Estimates, from a fitted model

Columns: ML-estimated fundamental gap [eV]; ML-estimated dielectric constant ε_∞; ML-estimated volume per atom [Å^3]; ML-estimated highest phonon frequency [cm⁻¹]; ML-estimated formation enthalpy [eV atom⁻¹]
Gd0.04Bi13.96MoO24: 3.07 5.8 16.21 725 -1.3
LiP3: 1.84 7.2 19.75 550 -0.35
KNbO7Te2: 3.70 4.2 16.00 893 -1.9
Ba0.63Ca0.37TiO3 [P4mm]: 3.44 5.3 12.34 717 -3.4
EuLuNi0.2Cu0.8Se3 [Cmcm]: 1.60 7.6 23.5 205 -1.7
Br2Fe5H4Se4: 1.68 5.9 17.00 1479 -0.37
CrSnTe3: 0.20 15 28.8 249 -0.31
Zn0.96Mn0.04PTe3: 1.27 12 28.6 413 -0.20
HHoSe2 [R-3m]: 2.30 6.0 22.5 1447 -1.3
Sr3BiO: 0.92 8 27.7 253 -1.8
Ho0.6Lu0.4O4V: 3.67 4.0 13.13 902 -3.2
BeAs2: 1.22 10 19.03 541 -0.25
Ag3Ga4Te8Tl: 0.97 10 29.2 210 -0.34
Zn1.4V0.0009Se0.5991: 1.38 10 20.4 240 -0.42
Rb2TeCrO6: 2.06 3.7 14.70 803 -1.8
Zn2Sc0.7Y0.3TaO6: 4.20 4.2 11.41 787 -2.8
La1.78Ti0.22O2.28N0.66 [Imma]: 2.64 5.0 15.88 752 -3.2
AgB0.2Ga0.8O2: 2.49 4.0 12.59 1006 -1.5
SnH5CI1.48Cl1.52N2: 2.19 3.6 18.20 3060 -0.38
ONi(CSi)4: 2.09 6.5 11.93 1013 -0.51
Cs2In2O9Yb2Zn2: 3.45 3.8 15.40 664 -2.4
Br4Ga4S: 2.71 4.9 27.6 378 -0.9
BaNb2Rb2S11: 2.08 5.1 26.7 506 -1.1
InLi5Se4: 2.90 4.7 21.0 378 -1.2
Fe0.5Mn0.5TlAs3O6: 2.27 4.2 16.20 826 -1.4
NRbZn [P63/mmc]: 1.32 5.2 19.22 519 -0.16
H10NaSb3: 3.19 4.6 17.06 2365 0.14
AgCs2In3S6: 2.45 4.6 29.2 358 -0.9
NaYSe2: 3.23 5.3 25.4 201 -1.9
Ag11CsO16V4: 2.09 4.7 15.01 856 -1.3
Ba2Cd0.6Ca0.4TeO6: 3.84 3.8 14.89 760 -2.4
La10OS14: 2.81 6.5 24.3 347 -2.6